Surrogate-model predictions for materials that may not exist

Within ML-DFT-r2SCAN, HfCoPtAs (F-43m, No. 216) is found to have an E<sub>coh</sub> of 5.47 eV atom⁻¹.
Within ML-DFT-r2SCAN, Sr<sub>3</sub>MgP<sub>2</sub>O<sub>9</sub> (P-3m1, No. 164) is found to have an E<sub>coh</sub> of 5.64 eV atom⁻¹.
YIn<sub>3</sub> (P-4m2, No. 115) was studied in ML-DFT-r2SCAN, where its E<sub>coh</sub> equals 3.28 eV atom⁻¹.
Within ML-DFT-r2SCAN, Sc<sub>5</sub>InTi<sub>4</sub> (P4/mmm, No. 123) is found to have an E<sub>coh</sub> of 4.16 eV atom⁻¹.